Neural-network predictions for materials that may not exist (not calculations)

When the (01-18) facet of LuBeSiTe4 (R-3m) is calculated with ML-DFT (r2SCAN), the E_vac − E_VBM is 5.21 eV.

We ran ML-r²SCAN+rVV10 with HSE06 band edges on interstitial Pb in Li3Pb2US6 (C2/m) (remark: further charges may be stable) and found that its (1+/0) donor level above the valence band is 1.67 eV.